Surrogate-model predictions.

With ML-DFT (r2SCAN), we obtain for Rh<sub>4</sub>AuAl<sub>5</sub> (P4/mmm) (remark: probably metallic, and in good metals electrons carry most of the heat) a minimum phonon thermal conductivity of 1.17 W/m·K.
Calculations on YNb<sub>2</sub>Ge<sub>2</sub> (P4/mbm) with ML-DFT (r2SCAN) yield an unscreened plasma energy (minimum over polarisation directions) of 2.35 eV.
Calculations on Na<sub>3</sub>AlSe<sub>3</sub> (P2<sub>1</sub>/c) with ML-r²SCAN + SOC yield a SOC-induced valence-band spin splitting of 0.00 meV.
With ML-DFT (r2SCAN), we obtain for VNi<sub>2</sub>Ga (Ama2) a Fermi velocity v<sub>F</sub> (rms) of 2.00 ×10⁵ m/s.
With ML-DFT (r2SCAN), we obtain for RaZn<sub>2</sub>S<sub>3</sub> (Cc) (300 K) a median free path of the heat carriers of 31.7 nm.
With ML-DFT (r2SCAN), we obtain for Mg<sub>12</sub>KGe<sub>3</sub> (Fm-3) a density ρ of 2.54 g/cm^3.
With ML-r²SCAN+U+rVV10 shifted to the HSE06 gap, we obtain for Rb2MoI2Cl4 (Pm) an energy at which direct absorption first reaches 10 per micrometre of 2.12 eV.
Calculations on Mg<sub>3</sub>Al<sub>4</sub>Co<sub>5</sub>Ag<sub>9</sub>Ge (P4/mmm) with ML-DFT (r2SCAN) yield a wavelength of the reflectance dip of 494 nm.